Surrogate-model predictions

| formula | space group | case | theory | remark | result |
|---|---|---|---|---|---|
| monoclinic HfO2 | P21/c | complex of Mo substituting for Hf and one Y atom in place of a host Hf atom at nearest-neighbour separation | surrogate HSE06 | - | energy gain upon Mo_Hf(+1) + Y_Hf(-1) → Mo_Hf–Y_Hf(0) 0.31 eV |
| ZnSe | F-43m | Ge hopping via vacancies, zinc-blende, on Zn's site, paired with a vacancy of Zn, charge 0 | ML-estimated HSE06 | - | migration barrier 1.84 eV |
| sinoite (Si2N2O) | - | Ti-on-Si substitution as a nearest neighbour of a single Ba atom replacing Si | ML-predicted HSE06 | shallow levels aren't counted | -2/-3 thermodynamic level (from VBM) 5.79 eV |
| InGaZnO4 | P2/m | Sr_Zn-V_Zn complex, an ordered alloy | ML-HSE06 | - | binding energy evaluated at the conduction band's bottom 0.45 eV |
| 4H-SiC | - | complex of In on the Si sublattice and Si substituting for C at nearest-neighbour separation | ML-HSE06 | shallow levels aren't counted | 0/-1 level, VBM-referenced 1.4 eV |
| Si-I | - | vacancy of Si next to interstitial Cu | ML-predicted HSE06 | - | complex binding energy, v_Si(0) + Cu_i(+1) → v_Si–Cu_i(+1) 1.22 eV |
| orthorhombic NiSi | - | vacancy-mediated Sn_Si (V_Si partner) | ML-r2SCAN | - | rate-limiting migration barrier 1.98 eV |
| cubic Y2O3 | - | iron substituting for yttrium next to gallium at an oxygen site | estimated HSE06 | - | binding energy (positive if they attract) (Fe_Y(0) + Ga_O(0) → Fe_Y–Ga_O(0)) 2.27 eV |
| fluorite CeO2 | - | Fe on the Ce sublattice immediately neighbouring Si occupying one Ce site | ML-predicted HSE06 | - | fixed-charge binding energy (q = +2) 0.36 eV |
| zincite (ZnO) | - | V_Zn-N_i complex | ML-predicted HSE06 | shallow levels aren't counted | +2/+1 level, VBM-referenced 0.55 eV |
| zinc-blende InP | - | complex of arsenic at an indium site and rhenium in place of one indium atom | estimated HSE06 | - | energy gain upon As_In(0) + Re_In(0) → As_In–Re_In(0) 0.29 eV |
| rutile TiO2 | - | first-neighbour pair formed by C at an interstitial site and a single Si atom replacing Ti | surrogate HSE06 | - | energy lowering upon pairing, Si_Ti(0) + C_i(+1) → Si_Ti–C_i(+1) 0.65 eV |
| bixbyite In2O3 | - | Hf occupying one In site adjacent to Be at a site normally held by In | estimated HSE06 | - | Fermi-level-dependent binding energy at mid-gap 0.52 eV |
| Hf0.5Zr0.5O2 in hafnia's polar orthorhombic form, with Hf and Zr in alternate (001) planes | - | Fe on Hf's site next to Na on Zr's site | estimated HSE06 | shallow levels aren't counted | thermodynamic charge transition level (+1/0) from the valence band 0.67 eV |
| zinc-blende GaAs | F-43m | Se_As substitution next to a missing As atom | ML-HSE06 | shallow levels aren't counted | transition level above valence band (+2/0) 0.48 eV |
| β-Ga2O3 | C2/m | Cu_i defect and the V_Ga defect on neighbouring sites | ML-predicted HSE06 | - | reaction energy gain for v_Ga(0) + Cu_i(+2) → v_Ga–Cu_i(+2) 2.47 eV |